Machine-learning estimates, not calculations

{"formula": "YOF(0001) [R-3m] with a TiW(100) [Fd-3m] [bcc (100)] overlayer", "xc": "ML-estimated r²SCAN+rVV10", "remark": "this method failed a lab check: work of separation", "ideal work of separation (W_sep) [J m⁻²]": 1.05}
{"formula": "ScSb(100) [Fm-3m] with a TaB₂(10-12) [P6/mmm] overlayer", "xc": "ML-estimated r²SCAN+rVV10", "ideal work of separation (W_sep) [J m⁻²]": 2.08}
{"formula": "Cr₃Si(110) [Pm-3n] with a TiRe(100) [Pm-3m] overlayer", "xc": "ML-estimated r²SCAN+rVV10", "ideal work of separation (W_sep) [J m⁻²]": 6.21}
{"formula": "P4/nmm BaHfN2(001) on F-43m InSb(100)", "xc": "ML-estimated r²SCAN+rVV10", "ideal work of separation (W_sep) [J m⁻²]": 0.87}
{"formula": "BiAlO₃(11-20) [R3c] with a KPrO₂(10-14) [R-3m] overlayer", "xc": "ML-estimated r²SCAN+rVV10", "ideal work of separation (W_sep) [J m⁻²]": 1.14}
{"formula": "Pm-3m LaMg(111) on Pnma Cr3C2(001)", "xc": "ML-estimated r²SCAN+rVV10", "ideal work of separation (W_sep) [J m⁻²]": 2.65}
{"formula": "Ca₂AsI(0001) [R-3m] with a La₃TaO₇(110) [Cmcm] overlayer", "xc": "ML-estimated r²SCAN+rVV10", "ideal work of separation (W_sep) [J m⁻²]": 0.83}
{"formula": "Fd-3m HfMo2(100) on Cmcm InPO4(011)", "xc": "ML-estimated r²SCAN+rVV10", "remark": "this method failed a lab check: work of separation", "ideal work of separation (W_sep) [J m⁻²]": 3.12}
{"formula": "Cmc21 Rb2Se3(110) on I4/mmm Ca4As2O(101)", "xc": "ML-estimated r²SCAN+rVV10", "ideal work of separation (W_sep) [J m⁻²]": 0.76}
{"formula": "CuGaTe₂(110) [I-42d] with a CsBr(110) [Pm-3m] overlayer", "xc": "ML-estimated r²SCAN+rVV10", "ideal work of separation (W_sep) [J m⁻²]": 0.24}
{"formula": "Mg(0001) [P6₃/mmc] with a Zr₂Si(001) [I4/mcm] overlayer", "xc": "ML-estimated r²SCAN+rVV10", "ideal work of separation (W_sep) [J m⁻²]": 2.16}
{"formula": "PbZrO₃(011) [Pbam] with a NbB(111) [Cmcm] overlayer", "xc": "ML-estimated r²SCAN+rVV10", "remark": "this method failed a lab check: work of separation", "ideal work of separation (W_sep) [J m⁻²]": 1.89}
{"formula": "TiTc(110) [Pm-3m] with an AuZn(111) [Pm-3m] overlayer", "xc": "ML-estimated r²SCAN+rVV10", "ideal work of separation (W_sep) [J m⁻²]": 3.47}
{"formula": "Nb₂Se₉(010) [P-1] with a MgGeAs₂(100) [I-42d] overlayer", "xc": "ML-estimated r²SCAN+rVV10", "ideal work of separation (W_sep) [J m⁻²]": 0.57}
{"formula": "I4/mcm Hf2Ge(211) on Fm-3m Ag(100)", "xc": "ML-estimated r²SCAN+rVV10", "ideal work of separation (W_sep) [J m⁻²]": 2.46}
{"formula": "BaMgF₄(010) [Cmc2₁] with a K₂S(110) [Fm-3m] overlayer", "xc": "ML-estimated r²SCAN+rVV10", "ideal work of separation (W_sep) [J m⁻²]": 0.49}